Estimates for ideal, clean interfaces

At the ML-predicted r²SCAN+rVV10 level, Sn2S3 (001)/c-BN (100) shows a work per unit area to separate the interface into two free surfaces of 0.96 J/m2.